Machine-learning estimates, not calculations

estimated r2SCAN+rVV10 run on ScPt3(100) (Pm-3m) with a Hf3Si2(111) (P4/mbm) overlayer finished: work of separation = 4.84 J/m²